Machine-learning estimates for real and hypothetical materials:

cesium fluoride CsF₅ (space group C2/c, #15) by ML-DFT-r2SCAN -> electron effective mass m* 6 m₀
cadmium rhenium oxide CdReO₃ (space group Immm, #71) by ML-DFT-r2SCAN -> electron effective mass m* 0.5 m₀
Zn₅Fe₃Sn₆Mo₄O₂₆ (space group R3, #146) by ML-r2SCAN+U -> electron effective mass m* 4 m₀
C12H12O3S (space group P-1) by ML-r2SCAN+rVV10 -> electron effective mass m* 7 m₀